compound & space group & method & remark & result \\
\hline
barium tantalum fluoride (BaTa$_2$F$_{12}$) & P1 & ML-r²SCAN+rVV10 & without LO-TO splitting & highest-frequency Γ mode without LO–TO splitting 712 1/cm \\
Al$_{0.75}$Ga$_{0.25}$As$_{0.25}$Sb$_{0.75}$/AlSb on InP(001) & - & ML-HSE06+SOC & this method failed a lab check & conduction band offset ΔE$_c$ (positive if lower in Al$_{0.75}$Ga$_{0.25}$As$_{0.25}$Sb$_{0.75}$) -0.12 eV \\